ML estimates for real and hypothetical materials.

Crystal  Symmetry  System  Theory  Remark  Result
NbAsO4  No. 33  -  ML-HSE06 hybrid DFT  -  estimated energy band gap 3.97 eV
NaSbH2Cl8  C2/m  -  ML-r2SCAN+rVV10  -  m_h 3.21 m_0
interface of KTaxNb1−xO3 (x = 0.5) with SrHfxTi1−xO3 (x = 0.25), strained to LaAl0.75In0.25O3 (001)  -  -  an ML model of a dielectric-dependent hybrid with spin–orbit coupling  this method failed a lab check  E_v(KTa0.5Nb0.5O3) - E_v(SrHf0.25Ti0.75O3) -0.09 eV
Mg (0001)–CeO2 (111) interface  -  -  ML-r2SCAN+rVV10 with HSE06 band edges  -  n-type SBH 0.72 eV
Zn6YGe2(101) slab  No. 123  -  ML-r2SCAN meta-GGA  -  work function 3.98 eV
RuB2 (001) on a K2MgH4 (001) substrate, coincidence cell 2  -  -  ML-r2SCAN+rVV10 with HSE06 band edges  this method failed a lab check  n-type SBH 1.07 eV
zinc molybdate (ZnMoO4)  No. 82  -  ML-r2SCAN meta-GGA  without LO-TO splitting  maximum zone-center phonon frequency (no LO-TO splitting) 967 1/cm
GdY2ZnAg3Hg5  C2/m  -  ML-r2SCAN+rVV10  -  E_f -0.37 eV atom⁻¹
Zn2VO7P(010) slab  No. 8  from the bulk band edges  ML-r2SCAN meta-GGA  -  ionization potential (IP) 7.46 eV
glassy In0.26Te0.54Se0.2  -  -  ML-r2SCAN+rVV10  a learned potential made the glass  density (d) 5.66 g/cm3
Ba2VP3O11  No. 14  -  ML-r2SCAN+U  -  estimated energy band gap 1.76 eV
amorphous Ta56Mg37Si7 oxide  -  -  ML-r2SCAN meta-GGA  a learned potential made the glass  formation energy -2.95 eV atom⁻¹
NaBr (100)/InGaAs2 (100) [zincblende (110)] stack  -  -  ML-r2SCAN+rVV10 with HSE06 band edges  -  E_v(NaBr) - E_v(InGaAs2) -2.61 eV
a-Zr0.9Ba0.1O1.9/GaN insulator-semiconductor interface  -  -  ML-r2SCAN with hybrid band edges  a learned potential made the glass; this method failed a lab check  conduction-edge offset (Zr0.9Ba0.1O1.9 minus GaN) 1.54 eV
Pr4Si2Ni6Se5  No. 2  -  ML-r2SCAN meta-GGA  -  bulk elastic modulus 93 GPa
glassy In0.55Sn0.29Al0.1Ga0.06O1.65  -  -  ML-r2SCAN+rVV10  a learned potential made the glass  modulus of elasticity 117 GPa
glassy Mg0.29Sb0.09S0.62  -  -  ML-r2SCAN with HSE06's shift  a learned potential made the glass; this method failed a lab check  estimated Tauc gap 2.57 eV
CdGeSi3O9  No. 188  -  ML-r2SCAN+rVV10, averaged at 300 K  -  average effective mass of holes 3.11 m_0
LaPb3/SiGe (110) Schottky junction  -  -  ML-r2SCAN with HSE06 band edges  this method failed a lab check  n-type SBH 0.73 eV
Ir2Ga3In17Al2Ca4  No. 123  -  ML-r2SCAN meta-GGA  -  intraband plasma frequency 3.89 eV
CoCdCsF6  No. 15  -  ML-r2SCAN+U  -  electron band mass 48 m_0
Ta(110) on Si3N4(10−10) (α-silicon nitride structure)  -  -  ML-r2SCAN+rVV10 with HSE06 band edges  -  n-type SBH 3.43 eV
Tl (0001)–LaPO4 (010) interface  -  -  ML-r2SCAN+rVV10 with HSE06 band edges  -  n-type SBH 3.06 eV
Bi2Sc2CaLi6Te6  No. 62  -  ML-HSE06 with spin-orbit coupling where it matters, averaged at 300 K, over all directions  -  avg. m_h* at the HSE06 level 0.35 m_0